# Values estimated by a neural network for real and hypothetical materials

hexagonal TiMg3O5 (20-23) surface (P63/mmc, no. 194), from the bulk band edges / ML-r²SCAN / ionisation energy 5.37 eV
monoclinic Sn3Li16Te8As6 (510) surface (C2/m, no. 12), from the bulk band edges / ML-r2SCAN+rVV10 / ionisation energy 4.54 eV
tetragonal TaGdO4 (112) surface (I41/a, no. 88), from the bulk band edges / ML-HSE06 / ionisation energy 8.57 eV
BiPO4 (C2/c), (010) surface, from the bulk band edges / ML-r²SCAN / ionisation energy 7.77 eV
cubic Sc2ZnO4 (110) surface (Fd-3m, no. 227), from the bulk band edges / ML-r²SCAN / ionisation energy 5.96 eV
Cs2MnF6 (Fm-3m), (110) surface, from the bulk band edges / ML-r2SCAN+U / ionisation energy 8.66 eV
YMnO(PO4) (P21/c), (010) surface, from the bulk band edges / ML-r2SCAN+U / ionisation energy 6.15 eV
tetragonal Cd2OS (211) surface (I-42d, no. 122), from the bulk band edges / ML-r²SCAN / ionisation energy 6.00 eV
monoclinic La2O3 (310) surface (C2/m, no. 12), from the bulk band edges / ML-HSE06 / ionisation energy 5.91 eV
monoclinic Sc3Al7SiHgO18 (102) surface (P21/c, no. 14), from the bulk band edges / ML-r²SCAN / ionisation energy 7.10 eV
monoclinic U2SrS5 (001) surface (P21/c, no. 14), from the bulk band edges / ML-r2SCAN+rVV10 / ionisation energy 4.50 eV
monoclinic NiF4 (010) surface (P21/c, no. 14), from the bulk band edges / ML-r2SCAN+U+rVV10 / ionisation energy 10.71 eV
monoclinic CuN2O6 (010) surface (P21/c, no. 14), from the bulk band edges / ML-HSE06 / ionisation energy 9.29 eV
Sr5(NbO4)3Cl (P63/m), (0001) surface, from the bulk band edges / ML-r²SCAN / ionisation energy 6.50 eV
MnTiO3 (C2/m), (100) surface, from the bulk band edges / ML-r2SCAN+U / ionisation energy 5.06 eV
SnSe2 (P-3m1), (0001) surface, from the bulk band edges / ML-HSE06 / ionisation energy 6.51 eV